Machine-learning estimates, not calculations

At the surrogate r2SCAN+rVV10 level, tetragonal SrGa4 (101)/hexagonal MoC (10-10) shows a work of separation of 2.7 J/m².